Surrogate-model predictions

wurtzite GaN (P63mc), Si on the Ga sublattice as a nearest neighbour of a single Mo atom replacing Ga by ML-HSE06 => reaction energy gain for Mo_Ga(+2) + Si_Ga(+1) → Mo_Ga–Si_Ga(+3) -0.86 eV
alpha-quartz SiO2, substitutional K on the Si site and As at a site normally held by O on neighbouring sites by ML-HSE06 => binding energy for As_O(+1) + K_Si(0) → As_O–K_Si(+1) 6.73 eV
sphalerite (ZnS), C on S's site next to Ca on Zn's site by ML-predicted HSE06 => binding energy at E_F = mid-gap 0.48 eV
zinc-blende InP (F-43m), magnesium atom occupying an indium site beside boron on the indium site by estimated HSE06 => binding energy associated with B_In(0) + Mg_In(-1) → B_In–Mg_In(-1) 0.02 eV
4H-SiC, extra Cu atom between lattice sites in the first coordination shell of a single N atom replacing C by ML-HSE06 => charge-neutral pair binding energy 1.62 eV
h-BN, As_N-O_N pair by ML-HSE06 => stabilization energy of the pair in As_N(0) + O_N(-1) → As_N–O_N(-1) 1.33 eV
bixbyite Sc2O3, complex of a silicon atom occupying a scandium site and a Cl_i interstitial by surrogate HSE06 => binding energy (positive if they attract) (between neutral defects) 2.57 eV
wurtzite AlN (P63mc), Ti at an Al site paired with a Na_i interstitial by ML-HSE06 => binding energy (positive if they attract) (Ti_Al(-1) + Na_i(+1) + e⁻ → Ti_Al–Na_i(-1)) 1.21 eV
rock-salt MgO, vacancy of Mg next to interstitial Cu by ML-HSE06 => binding energy (positive if they attract) (v_Mg(-1) + Cu_i(+2) → v_Mg–Cu_i(+1)) 3.48 eV
diamond (C), Cd on C's site next to interstitial C by ML-predicted HSE06 => binding energy for Cd_C(+1) + C_i(+1) → Cd_C–C_i(+2) 5.81 eV
Hf0.5Zr0.5O2 in hafnia's polar orthorhombic form, with Hf and Zr in alternate (001) planes, Ga_Zr substitutional defect with one F atom in place of a host O atom as its nearest neighbour by ML-predicted HSE06 => fixed-charge binding energy (q = 0) 0.51 eV
bixbyite In2O3 (Ia-3), O monovacancy paired with a single Nb atom replacing In at nearest-neighbour distance by surrogate HSE06 => binding energy (positive if they attract) (Fermi level at the conduction band's bottom) -0.31 eV
ceria (CeO2) (Fm-3m), Cu on the Ce site paired with an extra, interstitial K atom by ML-predicted HSE06 => binding energy (positive if they attract) (Cu_Ce(-2) + K_i(+1) → Cu_Ce–K_i(-1)) 1.2 eV
silicon, arsenic in place of one silicon atom next to niobium in place of one silicon atom by ML-estimated HSE06 => binding energy of the complex formed via As_Si(+1) + Nb_Si(0) → As_Si–Nb_Si(+1) 0.31 eV
α-quartz GeO2 (P3121), carbon atom at an interstitial site next to a Fe_i interstitial by ML-predicted HSE06 => binding energy (positive if they attract) (C_i(+1) + Fe_i(+1) → C_i–Fe_i(+2)) 0.26 eV
θ-Al2O3, vacant Al site beside a vacant Al site by surrogate HSE06 => binding energy (positive if they attract) (v_Al(+1) + v_Al(+1) → v_Al–v_Al(+2)) 0.38 eV
hexagonal La2O3, nearest-neighbour configuration of a single Sn atom replacing La and C at a site normally held by O by estimated HSE06 => fixed-charge binding energy (q = 0) 1.57 eV
m-ZrO2, defect pair of N incorporated on the O sublattice and vanadium at an interstitial site by surrogate HSE06 => binding energy (positive if they attract) (between neutral defects) 3.19 eV
ferroelectric orthorhombic HfO2, Lu on Hf's site next to N on O's site by ML-predicted HSE06 => binding energy (positive if they attract) (Lu_Hf(-1) + N_O(-1) → Lu_Hf–N_O(-2)) -0.39 eV
zinc-blende SiGe, Pt substituting for Si beside Fe on the Si site, an ordered alloy by surrogate HSE06 => fixed-charge binding energy (q = -1) 0.24 eV
cubic BAs (F-43m), complex of a vacancy left by a missing B atom and substitutional W on the B site at nearest-neighbour separation by ML-estimated HSE06 => binding energy when E_F lies at the valence band's top 1.24 eV
β-Ga2O3, Fe replacing a Ga atom next to a N interstitial by estimated HSE06 => reaction energy gain for Fe_Ga(0) + N_i(+1) → Fe_Ga–N_i(+1) 0.11 eV
tetragonal SnO, Re at a Sn site next to an Y atom occupying a Sn site by ML-HSE06 => neutral binding energy -0.03 eV
hafnon (HfSiO4), antimony in place of one hafnium atom beside oxygen on the hafnium site by estimated HSE06 => binding energy (attraction positive) for O_Hf(-4) + Sb_Hf(-1) → O_Hf–Sb_Hf(-5) 0.09 eV
wurtzite ZnO, Hf_Zn-V_O complex by ML-predicted HSE06 => binding energy (positive if they attract) (Hf_Zn(+2) + v_O(0) → Hf_Zn–v_O(+2)) -0.36 eV
InGaZnO4 (P2/m), 1NN complex of the Na_Ga substitutional defect with Li at an interstitial site, an ordered alloy by estimated HSE06 => binding energy of the complex formed via Na_Ga(-1) + Li_i(+1) → Na_Ga–Li_i(0) 0.72 eV
fluorite CaF2, 1NN complex of an interstitial F atom with an interstitial Cr atom by estimated HSE06 => charge-neutral pair binding energy 5.15 eV
germanium, 1NN complex of an interstitial O atom with Cl at an interstitial site by ML-predicted HSE06 => binding energy (positive if they attract) (Cl_i(+1) + O_i(0) → Cl_i–O_i(+1)) 0.62 eV
zinc-blende GaAs (F-43m), In_Ga substitutional defect with the C interstitial as its nearest neighbour by ML-HSE06 => binding energy in the neutral charge state 0.17 eV
rhombohedral LaAlO3 (R-3c), nearest-neighbour pair of S occupying one O site and an extra Cu atom between lattice sites by ML-predicted HSE06 => association energy for S_O(+4) + Cu_i(+2) → S_O–Cu_i(+6) -1.08 eV
Si2N2O (Cmc21), nearest-neighbour configuration of the Cl_N substitutional defect and O occupying one N site by ML-HSE06 => binding energy associated with Cl_N(0) + O_N(+1) → Cl_N–O_N(+1) 0.76 eV
2H-MoS2 (P63/mmc), first-neighbour pair formed by the Re_Mo substitutional defect and As occupying one S site by estimated HSE06 => binding energy for E_F pinned at the valence band's top 0.36 eV